A fitted model's guesses for known or invented materials (not calculations)

Calculations on Mn4Ti3Si4 [Immm, no. 71] with ML-r2SCAN meta-GGA yield a real permittivity ε′ at 633 nm of 3.
Calculations on Mg2Zn4Cr2InB2Rh5 [Fm-3m, no. 225] with ML-r2SCAN meta-GGA yield a real permittivity ε′ at 633 nm of 0.
Calculations on RuAgIn5La7 [Pnnm, no. 58] with ML-r2SCAN meta-GGA yield a real permittivity ε′ at 633 nm of -1.
Calculations on NbNiAl [P6/mmm] with ML-r2SCAN meta-GGA yield a real permittivity ε′ at 633 nm of 0.
Calculations on TiSc6O5 [I4/mcm, no. 140] with ML-r2SCAN meta-GGA yield a real permittivity ε′ at 633 nm of -2.
With ML-r2SCAN meta-GGA, we obtain for AlGaSc2 [P4/mmm, no. 123] a real permittivity ε′ at 633 nm of -1.
Calculations on InPd2Ca [Pnma, no. 62] with ML-r2SCAN meta-GGA yield a real permittivity ε′ at 633 nm of -6.
Calculations on Pt18SnSc18Sr3 [P4/nmm, no. 129] with ML-r2SCAN meta-GGA yield a real permittivity ε′ at 633 nm of -6.
Calculations on Cu2GaZrCa2Sr2O2 [P4/mmm, no. 123] with ML-r2SCAN meta-GGA yield a real permittivity ε′ at 633 nm of 1.
With ML-r2SCAN meta-GGA, we obtain for Ti2SbP [R3m, no. 160] a real permittivity ε′ at 633 nm of 6.
Calculations on GaPdIrTi [I-4m2, no. 119] with ML-r2SCAN meta-GGA yield a real permittivity ε′ at 633 nm of 13.
With ML-r2SCAN meta-GGA, we obtain for Mo6AmNdS10 [P-6m2, no. 187] a real permittivity ε′ at 633 nm of 16.
With ML-r2SCAN meta-GGA, we obtain for Ga6ScLa [P4/mmm, no. 123] a real permittivity ε′ at 633 nm of -17.
Calculations on Ir8PdSr3 [R-3m, no. 166] with ML-r2SCAN meta-GGA yield a real permittivity ε′ at 633 nm of -13.
With ML-r2SCAN meta-GGA, we obtain for Ag3Ni11Cu4Ti14Tb [P-62m, no. 189] a real permittivity ε′ at 633 nm of 3.
With ML-r2SCAN+rVV10, we obtain for Tb6Si2TeSe3 [C2/m, no. 12] a real permittivity ε′ at 633 nm of 5.